{"compound": "SnNiF4", "space_group": "C2/c", "method": "ML-r2SCAN+U", "formation energy [eV/atom]": -2.33}
{"compound": "RhZn2TlNa2F12", "space_group": "Cmmm", "method": "ML-DFT (r2SCAN)", "formation energy [eV/atom]": -2.37}
{"compound": "V5Ti3Si3Ge3", "space_group": "Amm2", "method": "ML-DFT (r2SCAN)", "formation energy [eV/atom]": -0.65}
{"compound": "CdSb2Te4", "space_group": "I-4", "method": "ML-HSE06+D3", "formation energy [eV/atom]": -0.13}
{"compound": "CsAsF6", "space_group": "Cmce", "method": "ML-DFT (r2SCAN)", "formation energy [eV/atom]": -2.64}
{"compound": "ScLaAs", "space_group": "I4/mmm", "method": "ML-r2SCAN+rVV10", "formation energy [eV/atom]": -1.19}
{"compound": "Cr4MoZr", "space_group": "F-43m", "method": "ML-DFT (r2SCAN)", "formation energy [eV/atom]": 0.26}
{"compound": "Y4Cu3Ga", "space_group": "Pmm2", "method": "ML-DFT (r2SCAN)", "formation energy [eV/atom]": -0.34}